Values estimated by a neural network for real and hypothetical materials (not simulated directly):

We ran ML-r2SCAN meta-GGA on Co$_{43}$Nb$_{22}$P$_{35}$ metallic glass (remark: a learned potential made the glass; the modulus is about 15% above a fully relaxed glass's) and found that its modulus of elasticity is 185 GPa. We ran ML-r2SCAN meta-GGA on Fe$_{21}$Pd$_5$Zr$_{74}$ metallic glass (remark: a learned potential made the glass) and found that its mass density ρ$_m$ is 7.0 g cm⁻³. When amorphous Al44Ti34N22 oxide is calculated with ML-r2SCAN meta-GGA (remark: a learned potential made the glass), the static dielectric constant is 14. When Cr(110) on top of MgO(110) is calculated with ML-r2SCAN+rVV10 with HSE06 band edges, the n-type SBH is 2.5 eV. When trigonal SrZn$_2$As$_2$(10$\bar{1}$1) deposited on β-Ba$_2$TiO$_4$(001) is calculated with ML-r2SCAN+rVV10 (remark: this method failed a lab check), the W$_{sep}$ is 0.7 J/m2. We ran ML-r2SCAN+rVV10 on 1L GaTe in contact with Ru(11$\bar{2}$0) and found that its work of separation without relaxation is 2.3 J/m2. We ran ML-r2SCAN meta-GGA on a (001)-oriented Cd$_2$Ge$_2$AsO$_3$ surface in C2 (from the bulk band edges) and found that its IP is 4.7 eV. When SrHfO$_3$/Pb$_{0.5}$Sr$_{0.5}$SnO$_3$, strained to SrTiO$_3$ (001) is calculated with an ML model of a dielectric-dependent hybrid + spin-orbit coupling (remark: this method failed a lab check), the conduction band lineup (Sr$_{0.5}$Pb$_{0.5}$SnO$_3$ measured from SrHfO$_3$) is -2.0 eV. We ran ML-r2SCAN+rVV10 on Co$_2$In$_2$Nb$_5$Mg$_2$Sb$_{13}$ in P$\bar{4}$2m and found that its K$_0$ is 87 GPa. We ran ML-r2SCAN meta-GGA on MgLuYO$_4$ in P3 (absolute temperature 300 K) and found that its κ$_{lat}$ without phonon-isotope scattering is 4 W m⁻¹ K⁻¹. We ran ML-r2SCAN+rVV10 on amorphous Hf49Pb28La14Ti9 oxide (remark: a learned potential made the glass) and found that its mass density ρ$_m$ is 8.2 g cm⁻³. When Cd3Bi4Sb2As4 in F222 is calculated with ML-r2SCAN+rVV10, the E$_{form}$ is 0.0 eV atom⁻¹. When V$_\text{O}$ migration in SnHfO$_4$ in P$\bar{1}$ (ion charge: -2, path: the easiest) is calculated with ML-HSE06 on a learned potential's paths, the barrier height for migration is 0.9 eV. When a tetragonal Sr$_4$As$_2$O(001)/orthorhombic ZnSiN$_2$(010) heterostructure is calculated with ML-r2SCAN+rVV10 with HSE06 band edges, the valence band lineup (Sr$_4$As$_2$O measured from ZnSiN$_2$) is 2.0 eV. We ran ML-r2SCAN meta-GGA on Al$_4$Na$_2$O$_7$ in P$\bar{1}$ and found that its total (electronic + ionic) dielectric constant is 10. We ran ML-r2SCAN with HSE06's shift on a-Ba$_{0.72}$Hf$_{0.14}$Mg$_{0.1}$Al$_{0.04}$O$_{1.16}$ (remark: a learned potential made the glass; this method failed a lab check) and found that its estimated optical band gap (Tauc) is 4.2 eV.